# Neural-network predictions

Compound & Symmetry & Theory & Formation energy [eV/atom] \\
\hline
CaLa$_2$Hf$_2$Mg$_2$Ge$_5$Se$_{18}$ & P1 & ML-r2SCAN & -1.16 \\
VSn$_{28}$C$_3$ & I$\bar{4}$3m & ML-B3LYP & 0.16 \\
Sc$_2$Si$_7$W$_{17}$Se$_{42}$O$_{12}$ & P$\bar{6}$2c & ML-r2SCAN & -1.10 \\
PtVTe$_2$ & P$\bar{4}$m2 & ML-r2SCAN & -0.39 \\